These calculated values have been blurred a little, so none is exact

| formula | space group | case | method | transition level above valence band (+2/+1) [eV] |
|---|---|---|---|---|
| 4H-CSi | P63mc, hexagonal | complex of a hydrogen interstitial and vanadium on the silicon site | approximate DFT-HSE06 | 0.87 |